Estimates, from a fitted model

Columns: ML-estimated band-gap energy [eV]; ML-estimated highest optical phonon frequency [wavenumbers]
Tb4Eu4Ga2Te13 | 0.93, 182
ZnGa0.15In0.85AlSe4 | 2.56, 362
Sr2TaInS6 | 1.67, 404
Cs2SnI5.6Br0.4 | 1.26, 176
Te0.51Se0.49 | 0.95, 192
MnP0.95As0.05O3 | 5.30, 1134
Cs2Hg3(TiO4)2 | 3.23, 845
BiCl0.15Br0.85O | 2.75, 499
Na3As0.95Sb0.05S3 | 2.84, 374
BaB2O3F2 | 7.99, 1412
EuCd3P3 | 1.20, 283
BaCd0.92Zn0.08S2 | 2.83, 309
Hg0.02Bi1.98Se2S | 0.45, 217
Cl2Mg0.9Zn0.1 | 7.16, 376
Rb3Ga3Ge7Se20 | 2.28, 327
Ba2.4Pb0.6CaSi2O8 | 4.51, 984
La3AlZn9In2P12 | 0.88, 384
Ba4GaAs3O | 0.96, 390
Ga1.1As0.9Se0.3 | 1.39, 281
Cd8Fe8O15F10 | 2.48, 633
Ba4Ti0.03Hf2.97O10 | 4.76, 686
K3Ta2Ag3O0.1S7.9 | 2.54, 458
Ca0.7Ba0.3F2 | 10.82, 375
RbCaPO4 | 7.58, 1077